Estimates from a network trained on simulations for real and hypothetical materials (not simulated directly):

At the ML-hybrid DFT (HSE06) level, Sc₃SbTe₂ (C2/m) shows a predicted band gap of 0.00 eV.